Estimated by a model fitted to DFT

formula  theory  remark  result
cubic NaCl(100) on top of rhombohedral Ba3As2O8(01-12)  ML-estimated r2SCAN+rVV10  -  interface separation energy 0.5 J m-2
Au(001)/Mo-terminated Mo2B(001) interface  ML-estimated r2SCAN+rVV10  this method has passed no lab check, and failed one on pairs that react  work of interfacial separation per unit area 3.8 J m-2
Fe(110) on RuO2(101) (rutile structure)  ML-estimated r2SCAN+rVV10  this method has passed no lab check, and failed one on pairs that react  work of interfacial separation per unit area 3.77 J m-2
I4/mmm MoSi2(001) on P-3m1 SnSe2(0001)  ML-estimated r2SCAN+rVV10  this method failed a lab check: work of separation  interface separation energy 1.28 J m-2